Predictions of a model fitted to DFT for possibly hypothetical materials

With ML-r²SCAN, we obtain for Al$_{4}$Ni$_{2}$Mg$_{3}$ (C2/m) a negative ratio of transverse to axial strain of 0.27.

Calculations on Ga$_{3}$Tl$_{21}$La$_{8}$S$_{48}$ (Cc) with ML-r²SCAN yield a negative ratio of transverse to axial strain of 0.34.

With ML-r²SCAN, we obtain for monoclinic CoEr2Si2 (No. 12) a negative ratio of transverse to axial strain of 0.22.

Calculations on TaNi4Au4 (I4/mmm) with ML-r²SCAN yield a negative ratio of transverse to axial strain of 0.37.

With ML-r²SCAN, we obtain for Ag$_{3}$Zn$_{2}$Mg (P2$_{1}$/m) a negative ratio of transverse to axial strain of 0.36.

With ML-r²SCAN, we obtain for Rh$_{3}$Ni$_{2}$La$_{2}$B$_{4}$ (Fmmm) a negative ratio of transverse to axial strain of 0.31.

With ML-r²SCAN, we obtain for Nb$_{4}$Ba$_{4}$N (I4/mmm) a negative ratio of transverse to axial strain of 0.29.

With ML-r²SCAN, we obtain for YPd2W2Au (C2/m) a negative ratio of transverse to axial strain of 0.34.

With ML-r²SCAN, we obtain for Zn$_{6}$Mn$_{15}$Ti$_{8}$As$_{9}$N$_{7}$ (R$\bar{3}$m) a negative ratio of transverse to axial strain of 0.26.

With ML-r²SCAN, we obtain for La3AsO3 (C2/m) a negative ratio of transverse to axial strain of 0.33.

With ML-r²SCAN, we obtain for Sn$_{3}$PdCa$_{3}$Ge$_{2}$ (P$\bar{6}$2m) a negative ratio of transverse to axial strain of 0.35.

Calculations on Ni$_{5}$Fe$_{5}$Zr$_{12}$Hf$_{8}$P$_{10}$ (Pm) with ML-r²SCAN yield a negative ratio of transverse to axial strain of 0.26.